Rough figures, taken from calculations and perturbed at random.

Evaluating the binding energy (positive if they attract) (Be_Ga(-1) + N_O(0) → Be_Ga–N_O(-1)) for a Be–N defect pair (Be_{Ga}–N_{O}) in beta-Ga2O3 (C2/m) with approximate PBE0 gives about 0.02 eV.
This section concerns an O monovacancy in tetragonal SnO, whose metastable transition level above valence band (+2/+1) in approximate r2SCAN is -0.57 eV.
This section concerns an Au–Si defect pair (Au_{Si}–Si_{i}) in Si-I (remark: Au_Si–Si_i(0) has rearranged away from the named sites), whose binding energy (positive if they attract) (between neutral defects) in approximate HSE06 is 3.47 eV.
The metastable transition level above valence band (-1/-2) for a W dopant on a Hf site in o-HfO2 (Pca2_1), according to approximate PBE0, is 5.19 eV.
Checked the approximate r2SCAN+rVV10 with HSE06 band edges valence offset (film less substrate) for the ZrSiO4(100) [I4_1/amd]/CaF2(111) [Fm-3m] heterojunction and got about 1.43 eV.
Approximate r2SCAN puts the energy relative to the main interface site (in place of Si, in the third atomic layer of Si) for an interfacial S_Ge or S_Si defect in the Si0.75Ge0.25/Si(001) heterostructure (1.69×10¹⁴ cm⁻²) (remark: the alloy is an ordered stand-in) at 0.0 eV.
In this work, the shift of the electron barrier for silicon contacted by amorphous Ti0.50Si0.50 (sample 9) with As in place of Si at site 4 of plane 4 (4 neighboring Si atoms) at the approximate r2SCAN (VASP, relaxed) level is about -0.4 eV.
If you need the transition level below conduction band (+5/+3) for Ge on In's site next to N on O's site in bixbyite In2O3 (Ia-3) (remark: the host may rearrange around Ge_In–N_O(+5); Ge_In–N_O(+5) may not be converged), approximate HSE06 gives 2.38 eV.
The approximate r2SCAN value of the energy relative to the main interface site (in place of Ge, in the first atomic layer of Si0.5Ge0.5) for an interfacial Ga_Ge or Ga_Si defect in the Si0.5Ge0.5/Si(110) heterostructure (1.19×10¹⁴ cm⁻²) (remark: the alloy is an ordered stand-in) is 0.0 eV.
In this work, the binding energy (positive if they attract) (between neutral defects) for C on O's site next to Ca on Zr's site in monoclinic ZrO2 (P21/c) (remark: the host may rearrange around Ca_Zr(0)) at the approximate HSE06 level is about 5.2 eV.
The segregation energy (from the interior of Si) for Te in place of Ge or Si at the interface of Si0.5Ge0.5 on Si(111) (1.95×10¹⁴ per cm²) (remark: the alloy is an ordered stand-in), according to approximate HSE06, is about 0.0 eV.
The approximate r2SCAN number for the unrelaxed work of separation of largely disordered Ni3Zr on amorphous HfO2 (remark: a learned potential made the glass) is 3.0 J/m².
Turning to B on Be's site next to Li on Be's site in wurtzite BeO (P63mc), the approximate HSE06 binding energy (positive if they attract) (B_Be(+1) + Li_Be(-1) → B_Be–Li_Be(0)) amounts to 0.8 eV.
Using approximate r2SCAN, we find that the solute-vacancy binding energy (positive if they attract) for Ag migration by the vacancy mechanism in Nb (Im-3m, bcc, on Nb's site, paired with a vacancy of Nb) is 0.2 eV.
Result for the C–vacancy pair moving on the O sublattice in yttrium oxide Y2O3 (Ia-3, bixbyite, doubly negative) (remark: At the highest saddle the closed shell isn't the lowest electronic state), approximate r2SCAN level, migration barrier (in all three dimensions): about 2.4 eV.
For a largely disordered Tl3Ti gate electrode on a-HfO2, with 7 O/nm² at the interface (remark: a learned potential made the glass), the approximate r2SCAN unrelaxed work of separation is about 3.09 J/m².
